{"compound": "I4/mmm Ca4Bi2O(001) on P-3m1 TiS2(0001)", "method": "ML-r2SCAN+rVV10", "interface dipole [eV]": -1.97}
{"compound": "Y3Rh4Sb4", "space_group": "#217", "method": "ML-r2SCAN", "reflectance (650 nm) [%]": 46.8}
{"compound": "HfTaAl4", "space_group": "F-43m", "method": "ML-r2SCAN", "volume [Å³ per atom]": 16.2}
{"compound": "RuAu12", "space_group": "#5", "method": "ML-r2SCAN", "elastic constant (C13) [GPa]": 140}
{"compound": "LuAg4", "space_group": "Imma", "method": "ML-r2SCAN", "unscreened plasma energy of free electrons [eV]": 4.62}
{"compound": "BiZnO2F", "space_group": "#99", "method": "ML-r2SCAN", "elastic constant (C66) [GPa]": 75.4}
{"compound": "Pt5O4", "space_group": "#14", "method": "ML-r2SCAN", "states at Fermi level [per eV per atom]": 0.333}
{"compound": "Mo2CoGe3", "space_group": "#194", "method": "ML-r2SCAN", "lead of parallel spins over the best other order [meV per magnetic atom]": -2}